Estimates for ideal, clean interfaces

Task: estimate the ML-r2SCAN+rVV10 result for cubic TiIr3(110) on top of rhombohedral Bi2Te2Se(0001) (remark: this method failed a lab check: work of separation).
Answer: work of separation per unit area 2.07 J m⁻²

Q: What does ML-r2SCAN+rVV10 give for A15 Nb3Au(111) on top of monoclinic NbTe2(20-1)?
A: The work of separation per unit area is 2.41 J m⁻².